Surrogate-model predictions

A complex of N at an O site and interstitial Cu in bixbyite In2O3 was studied in ML-HSE06, where its binding energy of the 0 complex equals 0.99 eV.
Within ML-estimated r2SCAN, mobile interstitial Ni with charge +3 in ZrO2 (monoclinic) is found to have a migration energy of 3.34 eV.
Within ML-predicted HSE06, a complex of an extra, interstitial cobalt atom and an extra, interstitial hydrogen atom in diamond cubic Si is found to have a complex binding energy for total charge 0 of 1.27 eV.
P on O moving with a neighbouring V_O in charge state 0 in HfO2 (space group Pca21) (polar orthorhombic) was studied in estimated r2SCAN, where its energy barrier for diffusion (excluding formation) equals 2.39 eV.
Ag occupying one Si site with the P-on-O substitution as its nearest neighbour in α-quartz SiO2 (space group P3221) was studied in ML-predicted HSE06, where its pair binding energy (Ag_Si(-3) + P_O(-1) → Ag_Si–P_O(-4)) equals -0.94 eV.
Pt on C's site next to interstitial N in C (space group Fd-3m) was studied in estimated HSE06, where its binding energy (positive if they attract) (between neutral defects) equals 2.84 eV.
Bromine at a silicon site paired with a fluorine interstitial in 4H-SiC was studied in estimated HSE06, where its defect-pair binding energy for Br_Si(-1) + F_i(-1) → Br_Si–F_i(-2) equals 0.44 eV.
The first-neighbour pair formed by P on the N sublattice and Sc substituting for Al in wurtzite AlN was studied in surrogate HSE06, where its defect-pair binding energy for P_N(+1) + Sc_Al(0) → P_N–Sc_Al(+1) equals 0.15 eV.
Within ML-estimated HSE06, a Sr_Si substitution next to tungsten at a silicon site in zircon-type HfSiO4 (remark: shallow levels aren't counted) is found to have an energy of the +2/+1 transition above the valence band top of 1.42 eV.
Within ML-predicted HSE06, the Si_Al-Fe_i pair in alpha-Al2O3 (remark: shallow levels aren't counted) is found to have a +1/-1 ionization level above the VBM of 6.48 eV.
Within ML-HSE06, Be in place of one Ga atom paired with interstitial Mn in β-Ga2O3 (space group C2/m) is found to have a binding energy when E_F lies at mid-gap of 1.64 eV.
The B interstitial [0] in Si3N4 (β-phase) was studied in surrogate r2SCAN, where its long-range migration barrier equals 1.09 eV.